# Approximate values from a learned model for real and hypothetical materials

Formula, Theory, Contact potential difference (CPD) [eV]
"Cmcm YGe3(010) on Fm-3m Cu(111), fit 3", ML-r2SCAN+rVV10, -0.26